Surrogate-model predictions for possibly hypothetical materials (not first-principles results)

[ML-r2SCAN with HSE06 band edges] ZrNi2Ga/ZnSe (110) metal-semiconductor junction (remark: this method failed a lab check): electron Schottky barrier = 0.7 eV
[ML-r2SCAN with HSE06 band edges] PtCoO2/ZnS (001) metal-semiconductor junction (remark: this method failed a lab check): electron Schottky barrier = 2.1 eV
[ML-r2SCAN with HSE06 band edges] CuGa2/InP (001) metal-semiconductor junction (remark: this method failed a lab check): electron Schottky barrier = 0.4 eV
[ML-r2SCAN with HSE06 band edges] LaNi3 on diamond(001) (remark: this method failed a lab check): electron Schottky barrier = 4.2 eV
[ML-r2SCAN with HSE06 band edges] Gd3Si5 on 3C-SiC(001) (remark: this method failed a lab check; 4f levels left out): electron Schottky barrier = 0.3 eV
[ML-r2SCAN with HSE06 band edges] ErZn12 on Si(110) (remark: this method failed a lab check; 4f levels left out): electron Schottky barrier = 0.5 eV
[ML-r2SCAN with HSE06 band edges] LaTe on AlN(000-1) (remark: this method failed a lab check): electron Schottky barrier = 2.9 eV
[ML-r2SCAN with HSE06 band edges] ScCu/diamond (111) metal-semiconductor junction (remark: this method failed a lab check): electron Schottky barrier = 4.1 eV
[ML-r2SCAN with HSE06 band edges] Sc2Pt/SiGe (001) metal-semiconductor junction (remark: this method failed a lab check): electron Schottky barrier = 0.3 eV
[ML-r2SCAN with HSE06 band edges] Mg5Ga2 on Ge(111) (remark: this method failed a lab check): electron Schottky barrier = 0.5 eV
[ML-r2SCAN with HSE06 band edges] TiAl on diamond(001) (remark: this method failed a lab check): electron Schottky barrier = 3.8 eV
[ML-r2SCAN with HSE06 band edges] Sc3Si5/Ge (110) metal-semiconductor junction (remark: this method failed a lab check): electron Schottky barrier = 0.4 eV
[ML-r2SCAN with HSE06 band edges] LaNi3/AlP (001) metal-semiconductor junction (remark: this method failed a lab check): electron Schottky barrier = 0.4 eV
[ML-r2SCAN with HSE06 band edges] Ti2Ga/SiGe (110) metal-semiconductor junction (remark: this method failed a lab check): electron Schottky barrier = 0.5 eV
[ML-r2SCAN with HSE06 band edges] Y3Au2/AlP (110) metal-semiconductor junction (remark: this method failed a lab check): electron Schottky barrier = 0.4 eV
[ML-r2SCAN with HSE06 band edges] HfOs/β-Ga2O3 (100) metal-semiconductor junction (remark: this method failed a lab check): electron Schottky barrier = 0.1 eV
[ML-r2SCAN with HSE06 band edges] WNi4 on Si(111) (remark: this method failed a lab check): electron Schottky barrier = 0.6 eV
[ML-r2SCAN with HSE06 band edges] VCoSi on Si(001), with segregated Se (remark: this method failed a lab check): electron Schottky barrier = 0.5 eV
[ML-r2SCAN with HSE06 band edges] ScIn3/InGaP2 (001) metal-semiconductor junction (remark: this method failed a lab check): electron Schottky barrier = 0.5 eV
[ML-r2SCAN with HSE06 band edges] MoIr/SiGe (001) metal-semiconductor junction (remark: this method failed a lab check): electron Schottky barrier = 0.7 eV
[ML-r2SCAN with HSE06 band edges] Hf5Sn3/Si (111) metal-semiconductor junction, with segregated Pd (remark: this method failed a lab check): electron Schottky barrier = 0.5 eV
[ML-r2SCAN with HSE06 band edges] TiPt8/Ge (001) metal-semiconductor junction (remark: this method failed a lab check): electron Schottky barrier = 0.6 eV
[ML-r2SCAN with HSE06 band edges] MgEr/ZnO (10-10) metal-semiconductor junction (remark: this method failed a lab check; 4f levels left out): electron Schottky barrier = -0.2 eV
[ML-r2SCAN with HSE06 band edges] HfRh3/ZnO (000-1) metal-semiconductor junction (remark: this method failed a lab check): electron Schottky barrier = 0.0 eV